Estimates, from a fitted model

For each compound: ML-estimated Debye temperature [K]; ML-estimated Young's modulus [GPa]; ML-estimated mean atomic volume [Å³]; ML-estimated highest optical phonon frequency [meV]; ML-estimated rigidity modulus [GPa]
InPdDy [P6̄2m] 214, 86, 21, 23.4, 31.8
ZrAs₁.₁₂P₀.₂₈Se₀.₅ 364, 156, 19.2, 39.8, 63
Bi₂Cu₂BaSe₂O₄ 226, 83, 18.1, 59.6, 32.4
NbSnAl 355, 175, 18.8, 44.8, 68
Si3Pt2W3 318, 252, 14.3, 56.7, 95
Sn₁₂InPr₃Se₉S₉ 214, 51, 26, 33.3, 21.2
Co₂O₃ 619, 295, 9.0, 83.6, 113
MnPd2S4 269, 64, 18.6, 48.9, 25.1